orthorhombic Ti<sub>3</sub>MoPd<sub>2</sub> (space group No. 65) by ML-DFT (r2SCAN) → ratio of bulk modulus to shear modulus 2.91
tetragonal HfCoGa<sub>5</sub> (space group No. 123) by ML-DFT (r2SCAN) → ratio of bulk modulus to shear modulus 1.98
ZnRuVO6 (space group P-31c) by ML-DFT (r2SCAN) → ratio of bulk modulus to shear modulus 2.59
Sr3Ag4Al2 (space group C2/m) by ML-DFT (r2SCAN) → ratio of bulk modulus to shear modulus 2.54
orthorhombic Cr<sub>2</sub>CuNi<sub>6</sub>O<sub>12</sub> (space group No. 65) by ML-r2SCAN+U → ratio of bulk modulus to shear modulus 2.45
tetragonal Sr<sub>8</sub>Cu<sub>3</sub>P<sub>5</sub>WSe<sub>6</sub> (space group No. 82) by ML-DFT (r2SCAN) → ratio of bulk modulus to shear modulus 1.78
Bi2Ba4Se7 (space group C2/m) by ML-r2SCAN+rVV10 → ratio of bulk modulus to shear modulus 1.89
cubic ScCu<sub>2</sub>Zn (space group No. 225) by ML-DFT (r2SCAN) → ratio of bulk modulus to shear modulus 3.37